Estimates for ideal, clean interfaces

Formula; Theory; Remark; W_sep [J m⁻²]
I4/mmm Bi2O2Te(101) on Pmn21 Cu2CdSiSe4(010); surrogate r2SCAN+rVV10; -; 0.4
NbIr3 (111) with a Tl (0001) overlayer; surrogate r2SCAN+rVV10; -; 2.3
LuN (100) with a Nd (0001) overlayer; surrogate r2SCAN+rVV10; this method failed a lab check: work of separation; 1.6
In2Ge2O7 (110) with a BaO (100) overlayer; surrogate r2SCAN+rVV10; -; 1.2
Fm-3m PbSe(110) on P63mc CdSe(11-20); surrogate r2SCAN+rVV10; -; 0.4
C2/m CoGe(001) on Pm-3m Sc3InN(110); surrogate r2SCAN+rVV10; -; 3.4
interface between La (001) and B-terminated AlB2 (0001); surrogate r2SCAN+rVV10; this method has passed no lab check, and failed one on pairs that react; 3.5
RbSmS2 (0001) with an InSe (0001) [P63/mmc] overlayer; surrogate r2SCAN+rVV10; -; 0.2
LaGa2 (10-11) with a SrHg (100) overlayer; surrogate r2SCAN+rVV10; -; 1.7
cubic C (110) with a Li (110) overlayer; surrogate r2SCAN+rVV10; this method failed a lab check: work of separation; 2.5
LaZn (110) with a Ta5B6 (010) overlayer; surrogate r2SCAN+rVV10; -; 3.3
Pd7Se4 (110) with a Ta2C (0001) overlayer; surrogate r2SCAN+rVV10; -; 4.1